# Properties predicted by machine learning for known or invented materials

Compound; Space group; System; Method; Remark; Midgap formation energy [eV]
orthorhombic RaRuO4; Pnma; Ru on the Ra site (Ru_{Ra}), in the growth that favours it most; ML-r2SCAN with HSE06 band edges; further charges may be stable; 2.50
tetragonal Ag2MgGeSe4; I-4; Ag vacancy defect (v_{Ag}), in the growth that favours it most; ML-r2SCAN with HSE06 band edges; further charges may be stable; 0.26
tetragonal AgAlSnSe4; I-4; Ag on the Sn site (Ag_{Sn}), in the growth that favours it most; ML-r2SCAN+rVV10 with HSE06 band edges; further charges may be stable; 1.68
monoclinic LaNbO4; C2/c; F on the O site (F_{O}), in the growth that favours it most; ML-r2SCAN with HSE06 band edges; further charges may be stable; -0.45